Estimates, from a fitted model

Columns: ML-estimated thermal conductivity [W/(m K)]; ML-estimated volume per atom [Å³]
ZnO0.992Se0.008: 30.7 12.12
Mn0.9Hg0.1O: 3.69 11.57
trigonal BaPtIrO6 (#149): 5.1 15.06
Cs0.9Cu0.1Pb2Br5: 0.302 33.7
YbH3N2O8: 1.98 10.73
Sr0.92Ca0.08Cl2: 1.55 28.1
RbSrF3 (Pm-3m): 2.33 20.1
Sr2CdCl2O2: 1.90 19.48
Cu0.94Na0.06Se2: 12.1 20.5
Dy2Se3 (R-3c): 1.92 27.3
CaNiSb: 21.8 21.8
Sc0.97Yb0.03BO3: 19.1 10.14
Tl0.8448K0.0352Li0.1InF2: 1.00 20.2
P2Au: 2.69 18.55
LiTlI2: 0.369 34.2
ScCrSb: 4.65 19.59
Zr3Ag2Ge2O16: 3.55 13.99
Cu0.05Ag0.95GaTe2: 1.53 29.5
Eu3Tm2Pb8: 12.4 29.2
Gd2.82Dy0.18GaO6: 2.83 14.05
KAsS2: 1.51 27.6
LiCuSe: 2.00 16.35
cubic ScAgSb (#216): 2.03 21.7
KTl2I3: 0.342 40.5